Approximate values from a learned model (not calculations)

When the junction between Ge and Si₁₋ₓGeₓ (x = 0.03125) (substrate: InAs(001)) is calculated with ML-HSE06 + spin-orbit coupling (remark: this method failed a lab check), the conduction band offset ΔEc (positive if lower in Ge) is -0.27 eV.
We ran ML-HSE06 + spin-orbit coupling on the junction between InₓGa₁₋ₓSb (x = 0.3125) and Al₀.₅₆₂₅Ga₀.₄₃₇₅As₀.₀₆₂₅Sb₀.₉₃₇₅ (substrate: InAs(110)) (remark: this method failed a lab check) and found that its conduction band offset ΔEc (positive if lower in In₀.₃₁₂₅Ga₀.₆₈₇₅Sb) is 0.41 eV.
When Al1 Rh1 Si1 in I4mm is calculated with ML-DFT-r2SCAN, the ωp is 3.49 eV.
When Ru(0001) on Y2O3(110) (bixbyite structure) is calculated with ML-r2SCAN+rVV10 with HSE06 band edges, the n-type barrier height is 2.41 eV.
We ran ML-BEEF-vdW, on RPBE's structures on a (104) slab of Al2 Au3 Mg1 in P4/mmm and found that its adsorption energy ΔE_Cl calculated with the BEEF-vdW functional is -1.37 eV.
We ran ML-r2SCAN and r2SCAN+rVV10 on Ca7MgIn8Ag8S24 in Cm and found that its high-frequency dielectric constant is 5.51.
We ran ML-r2SCAN+rVV10 on Ca7 Cd2 S5 in P3m1 and found that its B0 is 45.1 GPa.
We ran ML-r2SCAN with HSE06 band edges on the ScPd₃/Si (110) metal-semiconductor junction (remark: this method failed a lab check) and found that its n-type barrier height is 0.55 eV.